Machine-learning estimates, not calculations

film of cubic PbTe (111) on rhombohedral NaHF2 (11-20)
functional: ML-r2SCAN+rVV10
separation work: 0.23 J/m^2